Estimates, from a fitted model

# ML-estimated bulk modulus [GPa]; ML-estimated coefficient of linear thermal expansion [10⁻⁶/K]; ML-estimated heat conductivity [W/(m K)]; ML-estimated formation enthalpy [eV/atom]
CsO3 (cesium ozonide) = 16 39.8 0.85 -0.68
BrIrO (Pmmn, #59) = 39 13.5 9.5 -0.54
Br4Cs2Mg = 14 37.5 0.51 -2.04
BCNb2 = 280 6.4 48.1 -0.75
HoV2 (Fd-3m, #227) = 90 7.7 9.2 0.01
ordered MnS0.5Se0.5 (P6_3mc, #186) = 51 6.1 3.49 -0.90
TlBC3.9Ba0.1N4 = 13 22.0 2.08 0.22
Cmmm CoPt3O6 = 230 7.4 9.1 -0.78